| formula | symmetry | method | hole mass [m_e] |
|---|---|---|---|
| BeReN3 | C2/m | ML-r²SCAN | 1.28 |
| C₂₂H₁₆Cl₂CuN₈O₈ | P-1, triclinic | ML-r²SCAN+rVV10 | 17.0 |
| NaLi3Mg4Sb4 | P-43m | ML-r²SCAN+rVV10 | 0.51 |
| Ba₃Ce₂HfAs₆ | C2/m, monoclinic | ML-r²SCAN+rVV10 | 0.90 |
| FeRuP₄ | P2/m, monoclinic | ML-r²SCAN | 0.85 |
| RbLaZnTe3 | Cmcm | ML-r²SCAN+rVV10 | 0.69 |
| NaAgIn₂Te₄ | I-4, tetragonal | ML-r²SCAN+rVV10 | 0.66 |
| CaSr2Cd3O9 | Pnma | ML-r²SCAN+U | 2.44 |
| TlKCdBr4 | I4mm | ML-r²SCAN+rVV10 | 1.41 |
| Cs3VO3Se | P21/m | ML-r²SCAN+rVV10 | 8.8 |
| La₃NdHf₄O₁₄ | R-3m, rhombohedral | ML-r²SCAN | 1.78 |
| Li8TiTe6 | P63cm | ML-r²SCAN | 1.18 |
| Ca5Sn2Te2 | Cmce | ML-r²SCAN+rVV10 | 0.67 |
| In₂₄Al₇BiP₃₂ | P-43m, cubic | ML-r²SCAN | 0.83 |
| TaCl₂F₂ | Immm, orthorhombic | ML-r²SCAN+rVV10 | 13.5 |
| NaTlBeBr₄ | P2₁/m, monoclinic | ML-r²SCAN+rVV10 | 1.36 |